A fitted model's guesses for real and hypothetical materials.

With ML-r²SCAN, we obtain for the HfSiOs<sub>2</sub> (211) surface (space group Fm-3m) a work function Φ of 4.02 eV. Calculations on the (111) surface of BaAg4Ga2 (space group Cmmm) with ML-r²SCAN yield a work function Φ of 3.51 eV.